Estimates for ideal, clean interfaces

When Cs2SnCl6 (100) covered by BaGeF6 (01-12) is calculated with ML-predicted r2SCAN+rVV10, the ideal work of separation (W_sep) is 0.24 J/m².

We ran ML-predicted r2SCAN+rVV10 on the GaN (10−10) (wurtzite structure)/TiN (001) interface (remark: this method failed its lab check) and found that its separation work is 1.23 J/m².

When AgBr (111) covered by Lu (10-11) is calculated with ML-predicted r2SCAN+rVV10 (remark: this method failed a lab check: work of separation), the ideal work of separation (W_sep) is 2.5 J/m².

When Ca3AsN (100) covered by SiC2N4 (110) is calculated with ML-predicted r2SCAN+rVV10, the ideal work of separation (W_sep) is 0.67 J/m².

We ran ML-predicted r2SCAN+rVV10 on polar orthorhombic ZrO2 (110) covered by IrO2 (100) (remark: this method failed a lab check: work of separation) and found that its ideal work of separation (W_sep) is 1.69 J/m².

When TiSi2 (010) [Fddd] covered by hexagonal C (0001) is calculated with ML-predicted r2SCAN+rVV10, the ideal work of separation (W_sep) is 0.24 J/m².

When NiSi3P4 (102) covered by ScTaO4 (110) is calculated with ML-predicted r2SCAN+rVV10, the ideal work of separation (W_sep) is 0.96 J/m².

We ran ML-predicted r2SCAN+rVV10 on Co2FeAl (111) covered by V3Si (100) and found that its ideal work of separation (W_sep) is 4.96 J/m².

When LaSF (001) covered by WS2 (0001) is calculated with ML-predicted r2SCAN+rVV10, the ideal work of separation (W_sep) is 0.29 J/m².

When Ti4O5 (001) covered by PaAs (100) is calculated with ML-predicted r2SCAN+rVV10, the ideal work of separation (W_sep) is 1.81 J/m².

We ran ML-predicted r2SCAN+rVV10 on Pm-3m YPt3(100) on Pm-3m NbIr3(111) and found that its ideal work of separation (W_sep) is 4.6 J/m².

When BaHCl (001) covered by V2GaC (10-10) is calculated with ML-predicted r2SCAN+rVV10 (remark: this method failed a lab check: work of separation), the ideal work of separation (W_sep) is 0.37 J/m².